Bi<sub>5</sub>CoTi<sub>10</sub> (I422)
functional: ML-DFT-r2SCAN
bulk modulus B<sub>0</sub>: 104 GPa

Ir<sub>3</sub>Y<sub>3</sub>Ge<sub>2</sub>Si (P-62m)
functional: ML-DFT-r2SCAN
bulk modulus B<sub>0</sub>: 151 GPa

LaBaO<sub>2</sub> (P2/m)
functional: ML-DFT-r2SCAN
bulk modulus B<sub>0</sub>: 80 GPa

CuPdRu<sub>2</sub>V<sub>4</sub> (R-3m)
functional: ML-DFT-r2SCAN
bulk modulus B<sub>0</sub>: 209 GPa